About these data: all values are estimated by a machine-learned model of the named method and are neither calculated nor measured. Some random noise has been added.

In the ML-predicted r2SCAN description of interstitial H at the interface that Si(001) forms with Zr5Ge3 (remark: an idealized interface), the minimum segregation energy (interface minus semiconductor interior, at the most favourable site) is -1.22 eV.
The ML-predicted r2SCAN functional places the minimum segregation energy (interface minus semiconductor interior, at the most favourable site) for the V3B2/Si(111) interface with the Pt_i defect (remark: an idealized interface) at -2.41 eV.
The segregation energy obtained with ML-predicted r2SCAN for the P_Ge substitutional defect where ZrSi2 meets Ge(001) (remark: an idealized interface) is about -2.0 eV.
ML-predicted r2SCAN segregation energy (negative when the best interface site is more stable than a site inside the semiconductor) for an extra Al atom between lattice sites at the junction of Zn and Si(111) (remark: an idealized interface): -2.4 eV.
Density functional theory with ML-predicted r2SCAN puts the best-site segregation energy for substitutional S on the Si site at the interface that SiGe(110) forms with Tm (hcp) (remark: an idealized interface) at -3.58 eV.
With the ML-predicted r2SCAN functional, the dopant segregation energy (positive if the dopant prefers the semiconductor interior to every interface site) for substitutional Ge on the Si site sitting between the TiPt3 film and the Si(001) surface (remark: an idealized interface) works out to -0.22 eV.
ML-predicted r2SCAN predicts the interface segregation energy (referenced to the dopant inside the semiconductor, negative if the best interface site attracts it) for P at a site normally held by Si at the junction of Tl and SiGe(110) (remark: an idealized interface) to be -1.3 eV.
Modelling substitutional B at the plane of contact between V3Sn (relaxed from COD 1540204) and Si(110) (remark: an idealized interface) with ML-predicted r2SCAN, one finds that the interface segregation energy (referenced to the dopant inside the semiconductor, negative if the best interface site attracts it) is -1.29 eV.
The ML-predicted r2SCAN number for the minimum segregation energy (interface minus semiconductor interior, at the most favourable site) of Sb at a site normally held by Ge at the interface of Bi (arsenic type) on Ge(001) (remark: an idealized interface) is -0.7 eV.
